Calculated results with some random noise added

Task: estimate the approximate r2SCAN result for mobile interstitial P [-1] in Y3Al5O12 in Ia-3d (garnet) (remark: In r2SCAN a form with the displaced host atom further from the guest, or the host further rearranged, lies up to 0.3 eV below the lowest compact form).
Answer: hopping barrier for long-range diffusion (in all three dimensions) 1.25 eV

Task: estimate the approximate r2SCAN result for Ru(i) carrying total charge +1 in InP in F-43m (zinc-blende, unpaired electrons: 3) (remark: The search reached its limit of time before it had tried every likely hop, so a lower path is likelier than usual).
Answer: rate-limiting migration barrier (in all three dimensions) 0.84 eV

Q: What does approximate r2SCAN give for the Na interstitial, q = +1 in GaAs (zinc-blende)?
A: The energy barrier for diffusion (excluding formation) (in all three dimensions) is 1.17 eV.

Task: estimate the approximate r2SCAN result for Al migration by the interstitial mechanism in SiC in P63mc (4H, charge +1).
Answer: migration barrier (within the (0 0 1) plane) 1.33 eV